# Values estimated by a neural network for possibly hypothetical materials (not calculations)

Within ML-DFT-r2SCAN, Rb2UWSb2O12 (space group C2/m) is found to have an ε_∞ (r2SCAN) of 3.79.